# A fitted model's guesses for materials that may not exist (not calculations)

[ML-r²SCAN+rVV10] amorphous Y40Ga25Al19Hf16 oxide (remark: a learned potential made the glass): dens. = 5.64 g/cm³
[ML-vdW-DF-cx] Y6Co2Sb [Immm]: ΔH_f = -0.38 eV per atom
[ML-r2SCAN meta-GGA] NiAs in contact with InAs (100): interfacial energy = 0.91 J/m^2
[ML-r²SCAN+rVV10] Ca2TaTe4 [Cmcm] (remark: without LO-TO splitting): highest-frequency Γ mode without LO–TO splitting = 228 1/cm